Approximate values from a learned model for real and hypothetical materials (not first-principles results):

Ibam Ba2ZnSb2(110) on F-43m BeTe(110) by ML-r2SCAN+rVV10 with HSE06 band edges → valence-band offset (Ba$_{2}$ZnSb$_{2}$ minus BeTe) 1.71 eV
film of cubic TbHg(100) on cubic cadmium selenide (111)A, fit 3 by ML-r2SCAN+rVV10 (remark: this method failed a lab check) → work per unit area to separate the interface into two free surfaces 2.23 J/m^2
Ni$_{3}$Ge in contact with zinc telluride (001) by ML-DFT (r2SCAN) → specific interface energy γ$_{i}$ 1.27 J/m^2
Cd0.9375Mg0.0625S/In0.75Ga0.25P on ZnTe(001) by ML-HSE06 with spin–orbit coupling (remark: this method failed a lab check) → conduction-band offset (In$_{0.75}$Ga$_{0.25}$P minus Cd$_{0.9375}$Mg$_{0.0625}$S) 0.06 eV